{"compound": "tetragonal ordered BeTe₀.₆S₀.₄", "space_group": "I4̄m2", "system": "Te-site vacancy (VTe)", "method": "ML-r2SCAN with HSE06 band edges", "remark": "further charges may be stable", "(1+/0) level relative to the valence band maximum [eV]": 1.5}
{"compound": "cubic GaN", "space_group": "F4̄3m", "system": "Ga self-interstitial (Gaᵢ)", "method": "ML-HSE06 hybrid DFT", "remark": "further charges may be stable", "(1+/0) level relative to the valence band maximum [eV]": 3.0}
{"compound": "tetragonal H₄K₂Pt", "space_group": "P4₂/mnm", "system": "H self-interstitial (Hᵢ)", "method": "ML-HSE06 hybrid DFT", "remark": "further charges may be stable", "(1+/0) level relative to the valence band maximum [eV]": 2.7}
{"compound": "CsUP3O11", "space_group": "P21/c", "system": "O vacancy", "method": "ML-DD-RSH-CAM", "remark": "further charges may be stable", "(1+/0) level relative to the valence band maximum [eV]": 4.6}
{"compound": "GeAsSe", "space_group": "Pnna", "system": "F on Se's site", "method": "ML-r2SCAN+rVV10 with HSE06 band edges", "remark": "further charges may be stable", "(1+/0) level relative to the valence band maximum [eV]": 1.2}
{"compound": "monoclinic AlBiTe₃", "space_group": "P2₁/m", "system": "Cr at the Te position (CrTe)", "method": "ML-r2SCAN+rVV10 with HSE06 band edges", "remark": "further charges may be stable", "(1+/0) level relative to the valence band maximum [eV]": 0.2}
{"compound": "monoclinic AsGePZn", "space_group": "Cc", "system": "Al at the Zn position (AlZn)", "method": "ML-HSE06 hybrid DFT", "remark": "further charges may be stable", "(1+/0) level relative to the valence band maximum [eV]": 1.6}
{"compound": "monoclinic Ga₂InP₃", "space_group": "Cc", "system": "Ga self-interstitial (Gaᵢ)", "method": "ML-HSE06 hybrid DFT", "remark": "further charges may be stable", "(1+/0) level relative to the valence band maximum [eV]": 2.1}
{"compound": "MgGa2GeN4", "space_group": "I-42m", "system": "Si on Ga's site", "method": "ML-HSE06 hybrid DFT", "remark": "further charges may be stable", "(1+/0) level relative to the valence band maximum [eV]": 3.5}
{"compound": "monoclinic ordered SiSe₁.₅S₀.₅", "space_group": "Cm", "system": "Si self-interstitial (Siᵢ)", "method": "ML-r2SCAN+rVV10 with HSE06 band edges", "remark": "further charges may be stable", "(1+/0) level relative to the valence band maximum [eV]": 1.2}
{"compound": "monoclinic AgLiSe₃Zr", "space_group": "P2₁/m", "system": "Br at the Se position (BrSe)", "method": "ML-r2SCAN+rVV10 with HSE06 band edges", "remark": "further charges may be stable", "(1+/0) level relative to the valence band maximum [eV]": 1.1}
{"compound": "orthorhombic ordered CdTe₀.₂₅Se₀.₇₅", "space_group": "Pmm2", "system": "In at the Cd position (InCd)", "method": "ML-HSE06 hybrid DFT", "remark": "further charges may be stable", "(1+/0) level relative to the valence band maximum [eV]": 1.3}